Estimated by a model fitted to DFT

Compound & Method & Work of separation W_sep [J/m^2] \\
\hline
P63/mcm Ti5Si3(0001)/Im-3m Cr(111) junction & ML-predicted r2SCAN+rVV10 & 4.04 \\